| compound | space group | method | result |
|---|---|---|---|
| triclinic La14Si3C2S9O14 | P-1 | ML-HSE06 hybrid DFT | electronic permittivity 5.06 |
| Na5Y4Si4O16F | I-4 | ML-r2SCAN meta-GGA | electronic permittivity 2.93 |
| triclinic CeB2O4Cl | P-1 | ML-HSE06 hybrid DFT | electronic permittivity 3.13 |
| BaYInO4 | P21/c | ML-HSE06 hybrid DFT | electronic permittivity 3.83 |
| monoclinic AlCs2OHF5 | P2 | ML-r2SCAN meta-GGA | electronic permittivity 2.10 |
| monoclinic Ca2GeO4 | P2_1/c | ML-HSE06 hybrid DFT | electronic permittivity 3.10 |
| monoclinic Sc4SiAg4Ge3S16 | C2/c | ML-r2SCAN meta-GGA | electronic permittivity 6.83 |
| hexagonal BiHo6AcH24O24 | P-6 | ML-r2SCAN meta-GGA | electronic permittivity 3.23 |
| Ba3In2Te4 | P-3m1 | ML-r2SCAN meta-GGA | electronic permittivity 7.88 |
| trigonal Ga3B2NO7 | P321 | ML-HSE06 hybrid DFT | electronic permittivity 2.85 |
| monoclinic (H3O)Ga(H5O2)F5·2H2O | Pc | ML-r2SCAN and r2SCAN+rVV10 | electronic permittivity 2.09 |
| triclinic C9H9FN2O | P-1 | ML-r2SCAN meta-GGA | electronic permittivity by r2SCAN 2.87 |
| monoclinic C8H20N14Ni | Cm | ML-r2SCAN meta-GGA | electronic permittivity by r2SCAN 2.83 |
| tetragonal AlMgBS4 | I-4 | ML-r2SCAN meta-GGA | electronic permittivity by r2SCAN 4.58 |
| trigonal Al3B3AsP5 | P321 | ML-HSE06 hybrid DFT | electronic permittivity 8.6 |
| orthorhombic Rb2K4S2O9 | P222_1 | ML-r2SCAN meta-GGA | electronic permittivity 2.29 |
| monoclinic TiLuO3Cl | C2/m | ML-HSE06 hybrid DFT | electronic permittivity 4.04 |
| monoclinic Al2Mg4Si2O11 | C2 | ML-HSE06 hybrid DFT | electronic permittivity 2.82 |
| tetragonal Al3Sm4Rb3S15 | P4/ncc | ML-HSE06 hybrid DFT | electronic permittivity 4.86 |
| rhombohedral GaPdIrTa2Ge | R3m | ML-r2SCAN meta-GGA | electronic permittivity by r2SCAN 18.8 |
| trigonal GeW18S35 | P3m1 | ML-HSE06 hybrid DFT | electronic permittivity 10.7 |
| cubic Ca6SiO8 | Fm-3m | ML-r2SCANh | electronic permittivity 3.08 |
| orthorhombic ZnSrF4 | Cmc2_1 | ML-r2SCAN meta-GGA | electronic permittivity 2.27 |
| monoclinic SnNb2K2Te5S9 | C2/c | ML-r2SCAN and r2SCAN+rVV10 | electronic permittivity 7.24 |